Values estimated by a neural network.

ML-r2SCAN meta-GGA predicts that As$_4$Ca$_2$Cu$_3$Zn (P$\bar{4}$m2) has a spectral position of the reflectivity minimum of 663 nm.
ML-r2SCAN meta-GGA gives Be$_2$Co$_2$Cu$_6$Mg$_8$P (P4/mbm) a spectral position of the reflectivity minimum of 513 nm.
ML-r2SCAN meta-GGA gives Mg$_4$MnMo (F$\bar{4}$3m) a spectral position of the reflectivity minimum of 567 nm.
ML-r2SCAN meta-GGA gives Cu$_4$InIr (F$\bar{4}$3m) a spectral position of the reflectivity minimum of 584 nm.